These calculated values have been blurred a little, so none is exact

[approximate HSE] o-HfO₂ [Pca2₁, no. 29], lanthanum substituting for hafnium adjacent to lanthanum substituting for hafnium (remark: the host may rearrange around La_Hf–La_Hf(+1)): transition level above valence band (+1/0) = 0.96 eV
[approximate HSE] HfZrO4 [Pc], interstitial H next to interstitial H, an ordered alloy: transition level above valence band (+2/0) = 3.9 eV